formula, symmetry, method, RI at 589 nm
monoclinic C10H6I2Cl4CuN2, C2/c, ML-r2SCAN+rVV10 shifted to the HSE06 gap, 1.94
tetragonal aluminum tantalate, I41/a, ML-r2SCAN shifted to the HSE06 gap, 2.11
triclinic Cs1 Fe5 La5 Ni4 O20, P1, ML-r2SCAN+U shifted to the HSE06 gap, 2.47
AgCrO2, R-3m, ML-r2SCAN+U shifted to the HSE06 gap, 2.53
monoclinic Br12 La15 O40 Si8 Y5, P2, ML-r2SCAN shifted to the HSE06 gap, 1.91
monoclinic Ca1 N4 Nb2, Cm, ML-r2SCAN shifted to the HSE06 gap, 3.47
rhombohedral Ba3 S6 Si1 U1, R-3c, ML-r2SCAN+rVV10 shifted to the HSE06 gap, 2.65
C8H10O2, I-4m2, ML-r2SCAN+rVV10 shifted to the HSE06 gap, 1.72
Cs2ZnSn, Cmcm, ML-r2SCAN shifted to the HSE06 gap, 3.80
monoclinic Br3 Ca2 I1, C2/m, ML-r2SCAN+rVV10 shifted to the HSE06 gap, 1.85
tetragonal Fr1 N2 Nb1, I-42d, ML-r2SCAN shifted to the HSE06 gap, 2.69
NaRb2NpO5, Immm, ML-r2SCAN shifted to the HSE06 gap, 1.91
orthorhombic Ba5 Ge1 Sb2, Pnma, ML-r2SCAN+rVV10 shifted to the HSE06 gap, 3.49
orthorhombic Ca1 O1 Sn1 Te1, Pbcm, ML-r2SCAN+rVV10 shifted to the HSE06 gap, 3.71
monoclinic Br8 Tl2 Zn1, C2/m, ML-r2SCAN+rVV10 shifted to the HSE06 gap, 2.39
triclinic Ca13 Mn8 O30, P-1, ML-r2SCAN+U shifted to the HSE06 gap, 2.63